formula; space group; case; theory; remark; result
Si–W–O–N glass (30.9 at.% Si, 7.2 at.% W, 18.6 at.% O and 43.3 at.% N); -; -; ML-r2SCAN+rVV10; a learned potential made the glass; Young's modulus 181 GPa
ZrAgZn17; R3m; -; ML-r²SCAN; -; plasma energy 3.94 eV
GeSbSe glass (atomic ratio Ge:Sb:Se = 20:14:66); -; -; ML-HSE06; a learned potential made the glass; estimated band gap excluding tail states 2.14 eV
Ba3LaNF6; P21/m; -; ML-HSE06; -; estimated band gap 2.95 eV
ZrCu5AsPAu3; P3m1; -; ML-r2SCAN+rVV10; -; estimated band gap 0.00 eV
monoclinic SSeSi; No. 14; substitutional N on the Se site; ML-DD-RSH-CAM; further charges may be stable; acceptor ionization energy (0/-) 1.38 eV
monoclinic NbS4Ti; No. 10; -; ML-r2SCAN+rVV10; -; shear modulus 30.5 GPa
triclinic Be7Cu15Ge8MgTe32Tl; No. 1; -; ML-HSEsol; -; estimated band gap 0.66 eV
Si–La–Bi–O glass (25.5 at.% Si, 6.6 at.% La, 2.8 at.% Bi and 65.1 at.% O); -; -; ML-r2SCAN+rVV10; a learned potential made the glass; dens. 3.67 g cm⁻³
orthorhombic GePt31S32; No. 44; substitutional F on the S site; ML-HSE06; further charges may be stable; transition level ε(+/0) measured from the VBM 1.15 eV
cubic CaNRa; No. 199; -; ML-GGA-PBEsol; -; room-temperature resistivity 43.1 μΩ cm
orthorhombic As16Ca3SrZn8; No. 70; -; ML-r²SCAN; -; shear modulus 31.3 GPa
monoclinic CeCs2O2S2Sr; No. 12; -; ML-r2SCAN+rVV10; -; electron effective mass m* 33 mₑ
cubic Al2CCuTi3; No. 227; -; ML-r²SCAN; -; shear modulus 119 GPa
tetragonal B6Bi5S13Sb2Y; No. 136; -; ML-r2SCAN+rVV10; -; bulk modulus K 35.2 GPa
orthorhombic BrF3N4Zn8; No. 44; -; ML-r2SCAN+rVV10; -; shear modulus 22.2 GPa